# A fitted model's guesses for possibly hypothetical materials (not first-principles results)

We ran ML-HSE on K3 O4 Sb1 (P-1, #2) and found that its electronic permittivity is 2.58. When As1 K2 Li1 O4 (P21/c, #14) is calculated with ML-r²SCAN, the electronic permittivity by r2SCAN is 2.50. We ran ML-PBEsol+U on La2CaO4 (I4/mmm) and found that its electronic permittivity is 4.45. We ran ML-HSE on NaMg(SeO4)F (C2/c) and found that its electronic permittivity is 2.39. We ran ML-HSE on Y2MgZrO6 (P21/c) and found that its electronic permittivity is 3.89. When B1 Te1 (P63/mmc, #194) is calculated with ML-HSE, the electronic permittivity is 8.2. When Mg5 S1 Se4 (R-3m, #166) is calculated with ML-HSE, the electronic permittivity is 5.66. We ran ML-HSE on C15H17NO2 (P21, #4) and found that its electronic permittivity is 2.72. When As6 Cs3 F43 Mn3 U1 (I-42d, #122) is calculated with ML-HSE, the electronic permittivity is 1.97. When Cs2 H1 Sb1 (I4mm, #107) is calculated with ML-HSE, the electronic permittivity is 4.31. When Cs2 Hg1 Rb1 S16 Sb9 (P-1, #2) is calculated with ML-HSE, the electronic permittivity is 6.75. When Cl2 O5 (P21/c, #14) is calculated with ML-HSE, the electronic permittivity is 2.68. When CsK2AgS2 (Pnnm) is calculated with ML-HSE, the electronic permittivity is 3.36. We ran ML-r²SCAN on Ba2 Br3 Cs4 I9 Pb2 (Cc, #9) and found that its electronic permittivity by r2SCAN is 3.62. When Ag2SiSe3 (Aem2) is calculated with ML-r²SCAN, the electronic permittivity by r2SCAN is 7.31. We ran ML-r²SCAN+U+rVV10 and HSE06 on Ni1 O8 W2 Zn1 (P2/c, #13) and found that its electronic permittivity is 4.75. When B1 Na4 P3 Se9 Te1 (Pma2, #28) is calculated with ML-r²SCAN, the electronic permittivity is 5.39. We ran ML-r²SCAN on O3 Te1 (Pc, #7) and found that its electronic permittivity is 4.32. We ran ML-r²SCAN on C1 Mg3 O5 (P21, #4) and found that its electronic permittivity is 2.69. We ran ML-HSE on Ca1 F8 Y2 (C2/m, #12) and found that its electronic permittivity is 2.29. When Ag1 Sb1 Se2 (Fd-3m, #227) is calculated with ML-r²SCAN, the electronic permittivity is 22.0. We ran ML-HSE06, on the structure from r²SCAN+U on Ge3 Mn1 O8 (Immm, #71) and found that its electronic permittivity is 4.79. We ran ML-r²SCAN on Br2 F2 Mg1 Na1 Rb1 (Pmc21, #26) and found that its electronic permittivity by r2SCAN is 2.54. We ran ML-r²SCAN on Cd2 Cl2 Hg1 O2 (C2/m, #12) and found that its electronic permittivity is 4.10.